Predictions of a model fitted to DFT for known or invented materials (not calculations)

* amorphous tantalum silicon oxide (Ta0.81Si0.19O2.405): ML-r2SCAN+rVV10 (remark: a learned potential made the glass) elastic modulus 85 GPa